Machine-learning estimates (not first-principles results):

trigonal KLiSnF₆ [P312, no. 149] by ML-r2SCAN (remark: without LO-TO splitting) => highest zone-center phonon 564 cm⁻¹
tetragonal CuIn₂S₄ [I4̄, no. 82] by ML-r2SCAN (remark: without LO-TO splitting) => highest zone-center phonon 323 cm⁻¹
orthorhombic CeY₅TaN₈ [Immm, no. 71] by ML-r2SCAN (remark: without LO-TO splitting) => highest zone-center phonon 679 cm⁻¹
LaAuSn2 [Cmcm] by ML-r2SCAN (remark: without LO-TO splitting) => highest zone-center phonon 175 cm⁻¹
La2CoPtO6 [R-3] by ML-r²SCAN+U+rVV10 (remark: without LO-TO splitting) => highest zone-center phonon 645 cm⁻¹
monoclinic CdAcGaGeN₄ [Pc, no. 7] by ML-r²SCANh (remark: without LO-TO splitting) => highest zone-center phonon 766 cm⁻¹
triclinic NaBe₃Si₃Ge₃As₉ [P1, no. 1] by ML-r²SCAN+rVV10 (remark: without LO-TO splitting) => highest zone-center phonon 550 cm⁻¹
Be4SbPN6 [P21212] by ML-HSE06 (remark: without LO-TO splitting) => highest zone-center phonon 1049 cm⁻¹
Ca2Fe2P4S11 [I4/mcm] by ML-r²SCAN+U (remark: without LO-TO splitting) => highest zone-center phonon 612 cm⁻¹
hexagonal K₄Re₂O₉ [P6̄m2, no. 187] by ML-r²SCAN0 (remark: without LO-TO splitting) => highest zone-center phonon 979 cm⁻¹
Sr2MgN2 [I4/mmm] by ML-r2SCAN (remark: without LO-TO splitting) => highest zone-center phonon 621 cm⁻¹
RbTlCr2O8 [P-3] by ML-r2SCAN (remark: without LO-TO splitting) => highest zone-center phonon 997 cm⁻¹